Estimates, from a fitted model

# ML-estimated mean atomic volume [Å^3]; ML-estimated thermal conductivity k [W/(cm K)]; ML-estimated characteristic Debye temperature [kelvin]; ML-estimated bulk modulus [gigapascals]; ML-estimated enthalpy of formation [eV/atom]
SbCuS 22.1 0.0263 250 63 -0.22
CoH8TeO8 8.64 0.0181 410 43.7 -1.11
LiNbSe2S7 22.3 0.0147 230 22.5 -0.61
Li3Sr2BiO6 (lithium strontium bismuth oxide) 12.54 0.0199 390 81 -2.22
Bi5Mo3O16 (bismuth molybdenum oxide) 13.62 0.0235 300 51 -1.71
Y0.15Sc0.85F3 16.01 0.057 450 66 -4.26
H9SiCl3F4 13.91 0.0126 190 6.5 -1.08
Y4Si6N5 15.40 0.214 520 121 -1.03
intermetallic GaNi2 11.62 0.272 360 174 -0.36
Na2Ca2N3Se9 23.6 0.0132 200 27.2 -0.49
CoTi2O4 (cobalt titanium oxide) 11.05 0.0316 580 173 -2.76